| Crystal | Space group | Case | Theory | Surface formation energy [J m-2] |
|---|---|---|---|---|
| KBe4P3 | P4/mmm | (001) surface | ML-r2SCAN+rVV10 | 0.55 |
| monoclinic Pb4Si11VBe16(010) slab | Cm | - | ML-r2SCAN+rVV10 | 1.13 |
| orthorhombic LaSbS3(210) slab | Pnma | - | ML-r2SCAN+rVV10 | 0.53 |
| Sr2Zn5In | Cmcm | (112) surface | ML-DFT (r2SCAN) | 0.76 |